Machine-learning estimates for real and hypothetical materials:

When S on Sc's site in ScIrS3 (P21/m) is calculated with ML-HSE06 (remark: further charges may be stable), the (0/-) CTL above the VBM is 0.74 eV.